A fitted model's guesses for known or invented materials

Calculations on the (001) facet of triclinic Ba<sub>2</sub>Ca<sub>5</sub>S<sub>10</sub>Zn<sub>3</sub> (P-1) (from the bulk band edges) with ML-HSE06 yield an ionization potential (IP) of 5.16 eV.
With ML-r2SCAN, we obtain for orthorhombic B<sub>12</sub>F<sub>12</sub>Sn (Imma) an estimated electronic band gap of 2.56 eV.
Calculations on amorphous silicon aluminum tantalum oxynitride (Si<sub>0.51</sub>Al<sub>0.37</sub>Ta<sub>0.12</sub>O<sub>1.738</sub>N<sub>0.091</sub>) with ML-r2SCAN (remark: a learned potential made the glass) yield an E<sub>form</sub> of -2.85 eV atom⁻¹.
Calculations on Ga(010) on ZnWO4(010) (wolframite structure) with ML-r²SCAN+rVV10 (remark: this method failed a lab check) yield a reversible work per unit area to separate the interface into two free surfaces of 0.65 J/m².
Calculations on the antimony(0001)/1L-SnO contact with ML-r²SCAN+rVV10 with HSE06 band edges (remark: this method failed a lab check) yield an electron barrier height of 1.86 eV.
Calculations on orthorhombic Rb<sub>2</sub>S<sub>2</sub>SeTi (Cmcm) with ML-HSE06 yield an estimated electronic band gap of 1.95 eV.
With ML-r2SCAN, we obtain for Cu and P on each other's sites in monoclinic CuO<sub>6</sub>P<sub>2</sub> (C2/m) (charge: 0) a swap energy ΔE<sub>swap</sub> for two nearby atoms of 4.03 eV.
With ML-r2SCAN, we obtain for the samarium/gallium arsenide (110) contact an interfacial energy of -3.31 J/m².
Calculations on the titanium carbide/aluminum nitride (0001) contact with ML-r²SCAN with HSE06 band edges (remark: this method failed a lab check) yield an electron barrier height of 3.20 eV.
Calculations on Ba2Fe2Sn2N (C2/m) with ML-r2SCAN yield a G of 25.1 GPa.
Calculations on P6/mmm YB2(10-11) on I-42m Ag2BaGeS4(100) with ML-r²SCAN+rVV10 (remark: this method failed a lab check) yield a work per unit area to separate the interface into two free surfaces of 1.55 J/m².
With ML-r2SCAN, we obtain for monoclinic Cu<sub>2</sub>Na<sub>2</sub>S<sub>4</sub>Sr (C2/m) an estimated electronic band gap of 0.00 eV.